However they are worded, all statements below give machine-learned estimates of the named method's results, not calculations or measurements. Some random noise has been added.

The estimated HSE06 result for the binding energy (positive if they attract) (between neutral defects) of Sb on S's site next to interstitial Ta in zinc-blende ZnS (F-43m) is 3.4 eV.
This section concerns a H–B defect pair (H_O–B_i) in rutile (TiO2), whose pair binding energy for neutral pair from neutral constituents (energy released on pairing) in estimated HSE06 is about 1.47 eV.
Note that the estimated HSE06 pair binding energy (energy of the isolated neutral defects minus that of the neutral pair) for the nearest-neighbour pair of an added Cr atom on top of the layer and the O_Se substitutional defect in ML MoSe₂ is 0.6 eV.
What does estimated HSE06 give for the binding energy of the complex (neutral pair from neutral constituents, > 0 is attractive) of the Cr_{Ti}-Zr_{Ti} complex in rutile titanium dioxide (P42/mnm, #136)? 0.6 eV.
Estimated binding energy (drop in energy from two distant neutral defects to one neutral pair) for one B atom adsorbed on the sheet with Ba on the Mo sublattice as its nearest neighbour in ML MoSe₂ (estimated HSE06): 2.1 eV.
The binding energy (positive if they attract) (between neutral defects) that estimated HSE06 assigns to a Fe–P defect pair (FeSr–PSr) in tetragonal strontium titanate (I4/mcm, tetragonal) is 0.5 eV.
For the Fe_Zr–Bᵢ center in monoclinic hafnium zirconate (Pc, ordered alloy phase), the estimated HSE06 complex binding energy for neutral defects (positive means attraction) is 5.87 eV.
For Sr on Si's site next to interstitial Hf in 4H-SiC (P63mc), estimated HSE06 gives the binding energy (positive if they attract) (between neutral defects) as 4.48 eV.
Using estimated HSE06, we find that the binding energy Eb (neutral pair from neutral constituents, energy cost of separating the pair) for interstitial Ag next to interstitial Sc in zinc-blende AlAs (F-43m) is 0.6 eV.
We report the estimated HSE06 binding energy Eb (neutral pair from neutral constituents, > 0 is attractive) for the Y–Cl complex (Y_Sc–Cl_i) in cubic Sc2O3 (Ia-3) as 1.0 eV.
Result for a Na–Ta defect pair (Na$_{i}$–Ta$_{i}$) in 4H-carborundum, estimated HSE06 level, binding energy of the complex (neutral pair from neutral constituents, positive means attraction): 1.98 eV.
Estimated HSE06 puts the binding energy (positive if they attract) (between neutral defects) for interstitial B next to interstitial O in cubic Sc2O3 (Ia-3) at about 6.3 eV.
Estimated HSE06 puts the association energy for neutral defects (positive = bound) for interstitial vanadium complexed with niobium at the hafnium position in monoclinic HfO2 (P21/c) at 1.03 eV.
Estimated HSE06 predicts the binding energy (positive if they attract) (between neutral defects) for interstitial Na next to interstitial S in HfSiO4 (I41/amd) to be 4.0 eV.
What does estimated HSE06 give for the E_bind for neutral defects (positive = bound) of an interstitial lithium atom neighboring an interstitial palladium atom in cubic scandium sesquioxide (Ia-3, #206)? 0.9 eV.
[estimated HSE06] The binding energy of the complex (neutral defects, energy released on pairing) for a defect pair of substitutional lithium on the cerium site and substitutional ruthenium on the cerium site in ceria (CeO2) (Fm-3m) is about 0.1 eV.
